Estimated by a model fitted to DFT

Compound  Theory  Remark  Work of separation W_sep [J m-2]
Nd(0001) (P63/mmc)/YbIn(111) (Pm-3m) stack  surrogate r2SCAN+rVV10  -  1.86
Mo3Si(111) (Pm-3n)/CaZn2As2(0001) (P-3m1) stack  surrogate r2SCAN+rVV10  this method failed a lab check: work of separation  2.88
Cs(110) (Im-3m)/Y5Ge3(10-10) (P63/mcm) stack  surrogate r2SCAN+rVV10  -  0.69
HfO2(100) (P42/nmc)/LaN(100) (Fm-3m) stack  surrogate r2SCAN+rVV10  -  1.1
BaZnOS(010) (Cmcm)/ZnCr2O4(100) (Fd-3m) stack  surrogate r2SCAN+rVV10  -  0.93
Fe3Al(110) (Fm-3m)/NdSF(001) (P4/nmm) stack  surrogate r2SCAN+rVV10  this method failed a lab check: work of separation  1.65
Fm-3m VN(100) on P-6m2 MoP(10-10)  surrogate r2SCAN+rVV10  -  1.78
AlP(110) (F-43m)/Sb2S3(100) (Pnma) stack  surrogate r2SCAN+rVV10  -  0.49
Cd(0001)–LiGaO2(100) (β-NaFeO2 type) interface  surrogate r2SCAN+rVV10  this method failed a lab check: a work of adhesion's change between two substrates  1.12
Cu2SnTe3(010) (Imm2)/RbTmO2(10-14) (R-3m) stack  surrogate r2SCAN+rVV10  this method failed a lab check: work of separation  0.47
P63/mcm Zr5Al3C(10-10) on P4/nmm AgLaOS(001)  surrogate r2SCAN+rVV10  this method failed a lab check: work of separation  2.52
Pd3S(111) (Cmcm)/SnO2(100) (P42/mnm) stack  surrogate r2SCAN+rVV10  this method failed a lab check: work of separation  1.15
TiSb2(112) (I4/mcm)/TaIr3(111) (Pm-3m) stack  surrogate r2SCAN+rVV10  -  3.19
I4/mcm Ta2Ni(110) on I-42d CuAlS2(101)  surrogate r2SCAN+rVV10  this method failed a lab check: work of separation  2.83
Im-3m Mo(100) on I4/mcm Mo2B(101)  surrogate r2SCAN+rVV10  -  5.59
ScVO4(101) (I41/amd)/In2Si2O7(010) (C2/m) stack  surrogate r2SCAN+rVV10  -  1.4
Ba3V2O8(01-12) (R-3m)/CuGaSe2(110) (I-42d) stack  surrogate r2SCAN+rVV10  -  0.8
Ti(0001)–CaCO3(10−14) (calcite type) interface  surrogate r2SCAN+rVV10  this method failed a lab check: a work of adhesion's change between two substrates  1.15
NiAl(110) (Pm-3m)/CuGaSe2(101) (I-42d) stack  surrogate r2SCAN+rVV10  this method failed a lab check: work of separation  1.27
Cmcm ZrSi2(001) on Cmcm HfSi2(010)  surrogate r2SCAN+rVV10  -  2.97
NaScO2(10-14) (R-3m)/CaF2(111) (Fm-3m) stack  surrogate r2SCAN+rVV10  -  0.64
ScF3(110) (Pm-3m)/NaCl(100) (Fm-3m) stack  surrogate r2SCAN+rVV10  -  0.26
Fm-3m Tl2PtCl6(111) on C2/c Lu2SiO5(10-1)  surrogate r2SCAN+rVV10  -  0.53
P4/mmm CoPt(100) on Fm-3m Al(110)  surrogate r2SCAN+rVV10  -  4.62
Pm-3m LuMg(110) on Pbcn MgNb2O6(100)  surrogate r2SCAN+rVV10  this method failed a lab check: work of separation  2.43
MoP(10-11) (P-6m2)/PrMg2(110) (Fd-3m) stack  surrogate r2SCAN+rVV10  -  3.01
R-3m Sr3V2O8(0001) on Fm-3m RbF(100)  surrogate r2SCAN+rVV10  -  0.59
CoGa(110) (Pm-3m)/ZrTe3(001) (P21/m) stack  surrogate r2SCAN+rVV10  -  1.52
NiSi(001) (Pnma)/TiIr3(110) (Pm-3m) stack  surrogate r2SCAN+rVV10  -  4.92
HoTl(110) (Pm-3m)/SrCaGe(001) (Pnma) stack  surrogate r2SCAN+rVV10  this method failed a lab check: work of separation  1.26
P4/mmm PdHg(101) on P42/mnm IrO2(100)  surrogate r2SCAN+rVV10  -  1.4
Cmcm ScSi(001) on Pmc21 ScAlN2(100) [wurtzite (11-20)]  surrogate r2SCAN+rVV10  this method failed a lab check: work of separation  1.68